Estimates for ideal, clean interfaces

ML-estimated r²SCAN+rVV10 gives marcasite-type CuSe<sub>2</sub>(001)/tetragonal CrO<sub>2</sub>(110) a work of separation of 1.13 J/m².
ML-estimated r²SCAN+rVV10 predicts that Fm-3m TbAs(100) on Im-3m Li(100) has a work of separation of 1.36 J/m².
ML-estimated r²SCAN+rVV10 predicts that Pm-3m TbHg(100) on I-4 ZnGa2S4(100) (remark: this method failed a lab check: work of separation) has a work of separation of 2.83 J/m².
ML-estimated r²SCAN+rVV10 gives orthorhombic Cu<sub>2</sub>GeTe<sub>3</sub>(010)/orthorhombic ScGe<sub>2</sub>(010) a work of separation of 1.18 J/m².